Estimated by a model fitted to DFT

formula  symmetry  case  theory  result
β-Ga2O3  -  lithium at a gallium site paired with a K_i interstitial  ML-HSE06  energy gain upon Li_Ga(-2) + K_i(+1) → Li_Ga–K_i(-1) 1.6 eV
alpha-Al2O3  R-3c  first-neighbour pair formed by one Re atom in place of a host Al atom and Fe at a site normally held by Al  estimated HSE06  pair binding energy (Fe_Al(-1) + Re_Al(-1) → Fe_Al–Re_Al(-2)) 0.32 eV
zinc-blende GaP  -  nearest-neighbor pair of an extra, interstitial F atom and Mg in place of one Ga atom  ML-predicted HSE06  E_B (neutral) 1.45 eV
anatase (TiO2)  -  Y_Ti substitutional defect next to Na at a site normally held by Ti  ML-HSE06  binding energy of the complex formed via Na_Ti(-3) + Y_Ti(-1) → Na_Ti–Y_Ti(-4) -0.29 eV
HfSiO4  I41/amd  nearest-neighbor pair of a F_O substitution and a Cd atom occupying a Si site  estimated HSE06  binding energy for all-neutral constituents 6.42 eV
bulk 2H-WS2  -  nearest-neighbor pair of W on the S site and Nb in place of one W atom  estimated HSE06  binding energy of the pair in charge state 0 0.27 eV
BN  F-43m  F_N substitution next to a V_N vacancy  ML-estimated HSE06  defect-pair binding energy for F_N(0) + v_N(0) → F_N–v_N(0) 1.82 eV
bixbyite Sc2O3  -  Cl interstitial and interstitial Co on neighbouring sites  ML-HSE06  binding energy (positive if they attract) (Fermi level at mid-gap) 0.27 eV
bixbyite In2O3  -  sodium substituting for indium next to a titanium atom occupying an indium site  ML-predicted HSE06  Fermi-level-dependent binding energy at mid-gap 1.05 eV
monoclinic ZrO2  -  Li on Zr's site next to N on O's site  ML-predicted HSE06  binding energy for E_F pinned at the host's own trapped hole's level 2.94 eV
wurtzite GaN  -  complex of Y occupying one Ga site and F on the N sublattice at nearest-neighbour separation  ML-estimated HSE06  binding energy associated with F_N(0) + Y_Ga(0) → F_N–Y_Ga(0) 0.8 eV
monoclinic HfO2  P21/c  1NN complex of the Br_O substitutional defect with an extra O atom between lattice sites  surrogate HSE06  binding energy of the pair in charge state -3 0.52 eV
wurtzite AlN  -  Ge on Al's site next to Lu on Al's site  estimated HSE06  charge-conserving binding energy for Ge_Al(+1) + Lu_Al(0) → Ge_Al–Lu_Al(+1) 0.02 eV
SiGe, ordered as zinc blende (the real alloy is random)  -  N_Si-V_Ge complex  surrogate HSE06  binding energy of the complex formed via N_Si(0) + v_Ge(0) → N_Si–v_Ge(0) 1.68 eV
4H-SiC  -  Ti on the C sublattice and Ga at a site normally held by Si on neighbouring sites  ML-predicted HSE06  E_B (neutral) 1.64 eV
cubic diamond (C)  -  B_C-Cr_i complex  estimated HSE06  energy released by the reaction B_C(-1) + Cr_i(+2) → B_C–Cr_i(+1) 2.95 eV
diamond-cubic Ge  Fd-3m  C on the Ge sublattice as a nearest neighbour of an extra N atom between lattice sites  ML-HSE06  charge-conserving binding energy for C_Ge(0) + N_i(+1) → C_Ge–N_i(+1) 0.94 eV
zinc-blende GaAs  -  interstitial F paired with the Be_Ga substitutional defect at nearest-neighbour distance  estimated HSE06  neutral complex dissociation energy 1.03 eV
cubic BAs  F-43m  nearest-neighbour configuration of a single Sn atom replacing B and an interstitial H atom  ML-estimated HSE06  binding energy (positive if they attract) (Sn_B(+1) + H_i(-1) → Sn_B–H_i(0)) 0.83 eV
B1 MgO  -  extra, interstitial Li atom beside N in place of one O atom  ML-HSE06  binding energy (positive if they attract) (Fermi level at the conduction band's bottom) 0.75 eV
tetragonal SrTiO3  I4/mcm  Cl_O substitutional defect with one Na atom in place of a host Sr atom as its nearest neighbour  surrogate HSE06  fixed-charge binding energy for Cl_O(+1) + Na_Sr(-1) → Cl_O–Na_Sr(0) 0.13 eV
wurtzite ZnO  -  Ca at a site normally held by Zn in the first coordination shell of a single Zn interstitial  estimated HSE06  binding energy associated with Ca_Zn(0) + Zn_i(+2) → Ca_Zn–Zn_i(+2) 0.46 eV
hexagonal La2O3  -  1NN complex of Ba at a site normally held by La with the P-on-La substitution  estimated HSE06  binding energy associated with Ba_La(-1) + P_La(0) → Ba_La–P_La(-1) 0.35 eV
Hf0.5Zr0.5O2 in hafnia's polar orthorhombic form, with Hf and Zr in alternate (001) planes  -  Ag on Zr's site next to La on Hf's site  ML-HSE06  fixed-charge binding energy (q = 0) 0.98 eV